Surrogate-model predictions

[estimated hybrid DFT (HSE06)] zinc-blende AlAs (F-43m), C on As's site next to interstitial Cu: E_b (energy cost of separating the pair) for C_{As}⁻¹ + Cuᵢ⁺¹ → (C_{As}–Cuᵢ)⁰ = 0.64 eV
[ML-estimated hybrid DFT (HSE06)] Si, Coᵢ–Sb_{Si} complex (remark: shallow levels aren't counted): (+1/0) CTL above the VBM = 0.98 eV
[estimated DFT (r2SCAN)] 4H-CSi, Mo–vacancy pair moving on the Si sublattice, doubly negative: migration barrier = 3.86 eV
[ML-hybrid DFT (HSE06)] α-SnO (P4/nmm), I on O's site next to interstitial Li: E_b (energy cost of separating the pair) for neutral defects = -0.02 eV
[ML-hybrid DFT (HSE06)] C (Fd-3m), Al on C's site next to In on C's site: E_b (energy cost of separating the pair) for neutral defects = 3.93 eV
[ML-estimated DFT (r2SCAN)] orthorhombic F₃Y, O–vacancy pair moving on the F sublattice, doubly positive: migration barrier = 0.57 eV
[surrogate hybrid DFT (HSE06)] zinc-blende GaP (F-43m), Na on Ga's site next to Sb on Ga's site (remark: shallow levels aren't counted): (+1/0) CTL above the VBM = 0.06 eV
[surrogate hybrid DFT (HSE06)] sinoite (N₂OSi₂), Nb_{Si}–Hf_{Si} complex: E_b (energy cost of separating the pair) for Hf_{Si}⁰ + Nb_{Si}⁺¹ → (Hf_{Si}–Nb_{Si})⁺¹ = 0.27 eV
[estimated hybrid DFT (HSE06)] alpha-quartz O₂Si, Zn_{Si}–Ga_{Si} complex: E_b (energy cost of separating the pair) for Ga_{Si}⁻¹ + Zn_{Si}⁰ → (Ga_{Si}–Zn_{Si})⁻¹ = 0.87 eV
[estimated hybrid DFT (HSE06)] beta-Ga₂O₃ (C2/m, #12), Sc_{Ga}–Ge_{Ga} complex: E_b (energy cost of separating the pair) for neutral defects = 0.04 eV
[estimated hybrid DFT (HSE06)] β-N₄Si₃, Liᵢ–Hf_{Si} complex (remark: shallow levels aren't counted): (+1/0) CTL above the VBM = 3.87 eV
[estimated hybrid DFT (HSE06)] hexagonal La₂O₃, vanadium in an interstitial position neighboring a vacant La site (remark: shallow levels aren't counted): (-1/-2) CTL above the VBM = 3.95 eV
[ML-DFT (r2SCAN)] rhombohedral LiO₃Ta, Mn hopping between interstitial positions, triply positive: migration barrier = 1.56 eV
[ML-predicted hybrid DFT (HSE06)] HfZrO4 (Pc), As on Hf's site next to F on O's site, an ordered alloy: E_b (energy cost of separating the pair) for As_{Hf}⁺¹ + F_{O}⁺¹ → (As_{Hf}–F_{O})⁺² = 0.14 eV
[estimated DFT (r2SCAN)] rutile GeO₂, In–vacancy pair moving on the Ge sublattice, net charge -5: migration barrier = 2.51 eV
[surrogate hybrid DFT (HSE06)] monoclinic HfO₂ (P2₁/c, #14), W_{Hf}–Cd_{Hf} complex (remark: shallow levels aren't counted): (0/-1) CTL above the VBM = 3.32 eV
[surrogate hybrid DFT (HSE06)] GaInO₄Zn (P2/m, #10), Va_{In}–Zr_{Ga} complex, long-range-ordered alloy: E_b (energy cost of separating the pair) for E_F = E_v + E_g/2 = 1.13 eV
[surrogate hybrid DFT (HSE06)] zircon-type HfO₄Si, Mo hopping between interstitial positions, net charge 0: migration barrier = 0.96 eV
[ML-estimated hybrid DFT (HSE06)] 2H-S₂W, Liᵢ–N_{S} complex: E_b (energy cost of separating the pair) for N_{S}⁻¹ + Liᵢ⁺¹ → (N_{S}–Liᵢ)⁰ = 0.92 eV
[estimated hybrid DFT (HSE06)] AlN, Cᵢ–W_{Al} complex (remark: shallow levels aren't counted): (+1/0) CTL above the VBM = 2.9 eV
[ML-predicted hybrid DFT (HSE06)] zinc-blende ZnS (F-43m), Ag on Zn's site next to Ca on Zn's site: E_b (energy cost of separating the pair) for Ag_{Zn}⁰ + Ca_{Zn}⁰ → (Ag_{Zn}–Ca_{Zn})⁰ = 0.11 eV
[ML-estimated hybrid DFT (HSE06)] α-Al2O3 (R-3c), Fe on Al's site next to N on O's site (remark: shallow levels aren't counted): (+3/+2) CTL above the VBM = 0.92 eV
[estimated DFT (r2SCAN)] TeZn, Mn–vacancy pair moving on the Zn sublattice, singly negative: migration barrier = 1.3 eV
[ML-predicted DFT (r2SCAN)] Ge (Fd-3m), Cr migration by the interstitial mechanism, diamond-cubic, charge +3: migration barrier = 0.9 eV
[ML-predicted hybrid DFT (HSE06)] h-BN, Mnᵢ–Sn_{B} complex (remark: shallow levels aren't counted): (+1/0) CTL above the VBM = 3.23 eV
[ML-hybrid DFT (HSE06)] InP, Y_{In}–Se_{P} complex: E_b (energy cost of separating the pair) for neutral defects = 0.08 eV
[ML-DFT (r2SCAN)] cuprite Cu₂O, Mn hopping between interstitial positions, singly positive: migration barrier = 0.55 eV
[ML-predicted DFT (r2SCAN)] orthorhombic NiSi, Cu–vacancy pair moving on the Si sublattice: migration barrier = 1.67 eV
[ML-predicted DFT (r2SCAN)] zircon-type O₄SiZr, Fe hopping between interstitial positions, doubly positive: migration barrier = 0.55 eV
[ML-estimated DFT (r2SCAN)] BAs (F-43m), Ca migration by the vacancy mechanism, zinc-blende, on B's site, paired with a vacancy of B, charge -2: migration barrier = 3.64 eV
[ML-hybrid DFT (HSE06)] 2H-MoS₂ (P6₃/mmc, #194), La_{Mo}–Ag_{Mo} complex: E_b (energy cost of separating the pair) for neutral defects = 1.04 eV
[ML-estimated DFT (r2SCAN)] fluorite-type NiSi₂, Te–vacancy pair moving on the Si sublattice: migration barrier = 1.84 eV